Learned estimates of DFT results for real and hypothetical materials:

Task: estimate the ML-r2SCAN+rVV10 with HSE06 band edges result for ZrS₃(001) on Ge(100), coincidence cell 3.
Answer: VBO (ZrS₃ relative to Ge) -1.42 eV

Q: What does ML-r2SCAN+rVV10 with HSE06 band edges give for CdTe(111)A on GaSe(0001) (P6₃/mmc)?
A: The VBO (CdTe relative to GaSe) is 0.69 eV.

Task: estimate the ML-r2SCAN+rVV10 with HSE06 band edges result for P21/m HfSe3(101) on Fm-3m MgS(100).
Answer: VBO (HfSe₃ relative to MgS) 0.77 eV

Q: What does ML-r2SCAN+rVV10 with HSE06 band edges give for trigonal La₂O₃(0001) on ScAlN₂(110) [wurtzite (10-10)]?
A: The VBO (La₂O₃ relative to ScAlN₂) is -1.32 eV.

Task: estimate the ML-r2SCAN+rVV10 with HSE06 band edges result for C2/c LiTa3O8(010) on R-3c GaF3(01-12).
Answer: VBO (LiTa₃O₈ relative to GaF₃) 2.45 eV

Q: What does ML-r2SCAN+rVV10 with HSE06 band edges give for Gd₃NbO₇(010) on La₃TaO₇(100) (remark: 4f levels left out)?
A: The VBO (Gd₃NbO₇ relative to La₃TaO₇) is -0.03 eV.

Q: What does ML-r2SCAN+rVV10 with HSE06 band edges give for SiC₂N₄(110) on cubic C(100)?
A: The VBO (SiC₂N₄ relative to C) is -0.70 eV.

Task: estimate the ML-r2SCAN+rVV10 with HSE06 band edges result for BiAlO₃(112̄0) on cubic GaN(110).
Answer: VBO (BiAlO₃ relative to GaN) -1.01 eV

Q: What does ML-r2SCAN+rVV10 with HSE06 band edges give for P63mc ZnO(10-10) on F-43m AlSb(100)?
A: The VBO (ZnO relative to AlSb) is -2.36 eV.

Task: estimate the ML-r2SCAN+rVV10 with HSE06 band edges result for ZnSb(100) on ZnSe(110).
Answer: VBO (ZnSb relative to ZnSe) 1.23 eV

Task: estimate the ML-r2SCAN+rVV10 with HSE06 band edges result for AgCoO₂(101̄2) on monoclinic Ga₂O₃(100).
Answer: VBO (AgCoO₂ relative to Ga₂O₃) 1.65 eV

Task: estimate the ML-r2SCAN+rVV10 with HSE06 band edges result for ZnO(0001)B on Bi₂MgO₆(100).
Answer: VBO (ZnO relative to Bi₂MgO₆) 0.55 eV